| formula | symmetry | system | theory | remark | result |
|---|---|---|---|---|---|
| GaN(000-1)–Mo8P5 interface | - | - | ML-r2SCAN | - | interface energy 1.73 J/m² |
| orthorhombic Na2B2Pd2Se11 | Fdd2, orthorhombic | interstitial H atom | an ML model of the study of a defect (r2SCAN, against HSE06's band edges, with one trapped carrier's self-interaction removed) | further charges may be stable | defect's formation energy in mid-gap, under the growth that favours it 1.25 eV |
| monoclinic BeGeAsP | Cc, monoclinic | Y-on-Ge substitution | an ML model of the study of a defect (r2SCAN, against HSE06's band edges) | further charges may be stable | defect's formation energy in mid-gap, under the growth that favours it 2.73 eV |
| melt-quenched amorphous HfO2-TiO2-SiO2 (molar ratio 54:34:12) | - | - | ML-r2SCAN+rVV10 | a learned potential made the glass | density 6.80 g/cm³ |